To the reader: each result here is what a machine-learned model estimates the named functional would give, not a calculation or measurement. Some random noise has been added.

We report the estimated hybrid DFT (HSE06) pairing energy (> 0 is attractive) for neutral defects for the Ru-Ta pair (Ru(Ge)–Ta(Ge)) in quartz-type GeO2 as about 3.4 eV.
This section concerns Bi on O's site next to interstitial Zr in tetragonal SrTiO3 (I4/mcm), whose complex binding energy (neutral pair from neutral constituents, positive = bound) in estimated hybrid DFT (HSE06) is 2.74 eV.
The estimated hybrid DFT (HSE06) data give the binding energy (positive if they attract) (between neutral defects) for a Ca dopant on an In site complexed with Cl at an interstitial site (Ca(In)–Cl(i)) in zinc-blende InP as 1.3 eV.
Our estimated hybrid DFT (HSE06) estimate of the complex binding energy for neutral pair from neutral constituents (energy released on pairing) for a complex of a P dopant on a Te site and an interstitial Ag atom in cubic cadmium(II) telluride is 1.2 eV.
For the binding energy E_b (positive means attraction) for neutral pair from neutral constituents of a pair made of a Co interstitial and Bi on the Sb site in zinc blende gallium antimonide (No. 216), estimated hybrid DFT (HSE06) yields 0.2 eV.
Within the estimated hybrid DFT (HSE06) approximation, the binding energy (neutral pair from neutral constituents, isolated defects minus complex) for La on In's site next to Si on O's site in bixbyite In2O3 (Ia-3) takes the value 0.2 eV.
As for Si on O's site next to interstitial Co in rutile TiO2 (P42/mnm), the association energy (isolated defects minus complex) for neutral defects with estimated hybrid DFT (HSE06) comes out at 1.41 eV.
For the silicon-on-Se substitution immediately neighbouring the nitrogen-on-Se substitution in single-layer MoSe₂ (remark: all defects neutral), we find the estimated hybrid DFT (HSE06) pairwise binding energy to be 0.3 eV.
For the Cl interstitial paired with the Ni interstitial in 2H-moly disulfide, the binding energy of the complex (neutral defects, positive if bound) at the estimated hybrid DFT (HSE06) level of theory is about 0.9 eV.
The pairing energy (neutral pair from neutral constituents, energy released on pairing) obtained with estimated hybrid DFT (HSE06) for Te on O's site next to interstitial Zr in monoclinic ZrO2 (P21/c) is 0.4 eV.
For a system consisting of a nearest-neighbor Mn_i–Ni_i pair in α-quartz GeO2 (P3121, trigonal), the estimated hybrid DFT (HSE06) binding energy E_b (energy cost of separating the pair) for neutral defects is 1.0 eV.
Using estimated hybrid DFT (HSE06), we find that the complex binding energy (neutral defects, positive = bound) for a pair made of O incorporated on the Sb sublattice and an interstitial Ti atom in gallium antimonide is 2.2 eV.
Question: For the vacancy-S pair (VN–SN) in beta-Si3N4, what is the Eb for neutral pair from neutral constituents (positive if bound) in estimated hybrid DFT (HSE06)? Answer: 2.1 eV.
Question: For a Cr interstitial defect complexed with Sb incorporated on the O sublattice (Cr_{i}–Sb_{O}) in monoclinic zirconia, what is the E_b (energy cost of separating the pair) for neutral pair from neutral constituents in estimated hybrid DFT (HSE06)? Answer: about 2.3 eV.
Estimated hybrid DFT (HSE06) binding energy of the complex for neutral defects (isolated defects minus complex) for a substitutional H dopant paired with a substitutional Br dopant in carbon (C) (Fd-3m, cubic): about 10.08 eV.
The entry for Ba on Ga's site next to Si on O's site in β-Ga2O3 (C2/m) records the estimated hybrid DFT (HSE06) binding energy E_b for neutral pair from neutral constituents (positive means attraction) as about 1.5 eV.
The estimated hybrid DFT (HSE06) functional places the binding energy (positive if they attract) (between neutral defects) for the (Mo_{i}–F_{i}) defect complex in ceria (CeO2) (#225) at about 2.68 eV.
The pair binding energy for the nearest-neighbour pair of the cobalt adatom and the V_Se defect in single-layer MoSe₂ (remark: all defects neutral), according to estimated hybrid DFT (HSE06), is 2.4 eV.
